Estimates, from a fitted model

# ML-estimated elastic constant c11 [GPa]; ML-estimated bulk modulus [GPa]
EuPb₀.₃Sn₂.₇: 76 47
Ti₀.₇Al₀.₃: 180 110
Cu₀.₄O₀.₆: 230 120
Nb₂Pb₃S₉Zn: 58 37
CaIr₃: 300 200
Sr3Cu10N17: 90 55
Cs4CoBr6: 25 13
GaMnZn₂: 130 80